ML-r2SCAN+U+rVV10 gives NaMn2Tl2AgCl4F6 (P-1) an energy offset of the next same-spin conduction band of 0.55 eV.

ML-r2SCAN+U gives K2UBr6 (R3c) an energy offset of the next same-spin conduction band of 0.01 eV.

ML-r2SCAN gives Ba3CuRhO6 (R-3c) an energy offset of the next same-spin conduction band of 0.00 eV.

ML-r2SCAN gives Cu2(VO4)(OH) (P2_1/c) an energy offset of the next same-spin conduction band of 0.00 eV.